Surrogate-model predictions

| Crystal | Space group | Case | Method | Remark | Result |
|---|---|---|---|---|---|
| BaO<sub>8</sub>Pa<sub>2</sub>Ti | P-3m1 | Ti/Pa site exchange, charge: 0 | ML-r2SCAN | - | formation energy of a close antisite pair 1.50 eV |
| Au<sub>34</sub>Lu<sub>3</sub>Pt<sub>12</sub>Rh<sub>2</sub>Th | P-62m | - | ML-r2SCAN | - | bulk modulus 167 GPa |
| Au<sub>3</sub>Bi<sub>4</sub>Tm<sub>3</sub> | I-43d | - | ML-r2SCAN, quasi-harmonic to first order | - | average linear CTE at 300 K (r2SCAN) 15.2 10⁻⁶/K |
| Ca3CrN4 | Pnma | - | ML-r2SCAN | - | effective mass (holes) 2.12 m_0 |
| Zn<sub>x</sub>Mg<sub>1−x</sub>S (x = 0.5)/ZnS on a (001) Si<sub>0.8125</sub>Ge<sub>0.1875</sub> substrate | - | - | ML-HSE06+SOC | this method failed a lab check | VBM of the first layer relative to the second layer -0.53 eV |
| largely disordered Ta<sub>3</sub>Zn/ZrO<sub>2</sub> gate stack | - | - | ML-r2SCAN | a learned potential made the glass | work of adhesion W<sub>ad</sub> for rigid separation 3.71 J/m^2 |
| cubic Y<sub>2</sub>O<sub>3</sub>(110) covered by chalcopyrite MgGeP<sub>2</sub>(001) | - | - | ML-r2SCAN+rVV10 | this method failed a lab check | ideal work of separation (W<sub>sep</sub>) 1.29 J/m^2 |
| Zr3Pd4Sb4 | Imma | - | ML-r2SCAN | - | bulk modulus 116 GPa |
| Cmc21 SrBi2Ta2O9(100) on F-43m GaAs(111)B | - | - | ML-r2SCAN+rVV10 with HSE06 band edges | - | VBM of the film relative to the substrate -2.86 eV |
| SrZrO<sub>3</sub>/KTaO<sub>3</sub> on a (001) SrTiO<sub>3</sub> substrate | - | - | an ML model of a dielectric-dependent hybrid+SOC | this method failed a lab check | VBM of the first layer relative to the second layer -0.10 eV |
| orthorhombic YCuS<sub>2</sub>(100)/tetragonal FeGa<sub>3</sub>(001) heterojunction | - | - | ML-r2SCAN+rVV10 with HSE06 band edges | - | VBM of the film relative to the substrate -1.15 eV |
| D88 Ti<sub>5</sub>Si<sub>3</sub>(0001)/rhombohedral SrCN<sub>2</sub>(11-20) stack | - | - | ML-r2SCAN+rVV10 with HSE06 band edges | this method failed a lab check | Φ<sub>Bn</sub> 1.16 eV |
| Be<sub>2</sub>MgTe<sub>3</sub>(010) surface | Cmc2<sub>1</sub> | from the bulk band edges | ML-r2SCAN+rVV10 | - | ionization energy 5.61 eV |
| HgLa<sub>2</sub>MgS<sub>5</sub>(100) surface | Cmc2<sub>1</sub> | from the bulk band edges | ML-r2SCAN | - | ionization energy 5.30 eV |
| AlP(110)–NbGa<sub>3</sub> interface | - | - | ML-r2SCAN with HSE06 band edges | this method failed a lab check | Φ<sub>Bn</sub> 0.67 eV |
| CuLi<sub>2</sub>S<sub>4</sub>Ta | P-42m | at 300 K | ML-r2SCAN | - | lattice contribution to thermal conductivity in the isotopically pure limit 4.2 W/(m·K) |